Output of a DFT surrogate for real and hypothetical materials (not simulated directly):

We ran ML-r²SCAN+rVV10 on Hg8 Te9 Zn1 [C2] and found that its predicted E_gap is 0.07 eV.

We ran ML-r2SCAN meta-GGA on Bi2 Ge1 In3 [Imm2] and found that its predicted E_gap is 0.00 eV.

We ran ML-r²SCAN+rVV10 on Bi2 S1 Te2 [R-3m] and found that its predicted E_gap is 0.63 eV.

We ran ML-r2SCAN meta-GGA on ScHfAg2In2 [P3m1] and found that its predicted E_gap is 0.00 eV.